Estimates from a network trained on simulations for materials that may not exist.

Task: estimate the ML-HSE06+D3 result for PF3 in P63mc.
Answer: estimated VBM–CBM gap 7.3 eV

Task: estimate the ML-r²SCAN+U result for MnMgGe3O8 in #186.
Answer: G 70 GPa

Q: What does ML-DFT (r2SCAN) give for a calcium monosilicide/InGaAs2(110) stack?
A: The interfacial energy is -0.5 J m-2.

Q: What does ML-DFT (PBEsol) give for the (001) surface of zinc actinium scandium oxide (ZnAc8Sc7O24) in #2?
A: The surface energy γ is 1.1 J m-2.

Task: estimate the ML-DFT (r2SCAN) result for an YPt2/aluminum arsenide (001) stack.
Answer: interfacial energy 0.4 J m-2

Task: estimate the ML-hybrid DFT (HSE06) result for a lithium atom occupying a strontium lattice site in CuSrTeF in #129 (remark: further charges may be stable).
Answer: (0/−) thermodynamic transition level above the valence band edge 0.0 eV

Q: What does ML-DFT (r2SCAN) give for amorphous Si82Y18 oxynitride with 23% N (remark: a learned potential made the glass)?
A: The estimated energy gap including band tails is 3.7 eV.

Task: estimate the ML-r²SCAN+U result for zirconium tungsten oxide (Zr2W2O7) in #227.
Answer: estimated VBM–CBM gap 1.9 eV

Q: What does ML-r²SCAN+rVV10 give for lead(111) covered by cobalt monoboride (110) (remark: this method failed a lab check)?
A: The ideal work of separation (W_sep) is 2.2 J m-2.

Task: estimate the ML-DFT (r2SCAN) result for melt-quenched amorphous AlCaSiOxNy (Al:Ca:Si = 49:32:19, O:N = 93:7) (remark: a learned potential made the glass).
Answer: static dielectric constant 9

Q: What does ML-hybrid DFT (HSE06) give for a nitrogen atom occupying an oxygen lattice site in CaSnB2O6 in #148 (remark: further charges may be stable)?
A: The (0/−) thermodynamic transition level above the valence band edge is 3.2 eV.

Task: estimate the ML-r²SCAN with HSE06 band edges result for a vacant oxygen site in lead zirconium oxide (PbZrO4) in #7 (defect formation energy minimized over growth conditions) (remark: further charges may be stable).
Answer: formation energy with the Fermi level at midgap 0.5 eV